Rb3NiF6 (I4/m) / ML-r2SCAN+U / hole effective mass m_h* 6.8 m_e
ThZrSc4O10 (P4/nmm) / ML-r²SCAN / hole effective mass m_h* 1.86 m_e
Li4Y3UBO11 (I-42d) / ML-r²SCAN / hole effective mass m_h* 3.8 m_e
K2Sc2SnO6 (C2/m) / ML-r²SCAN / hole effective mass m_h* 3.01 m_e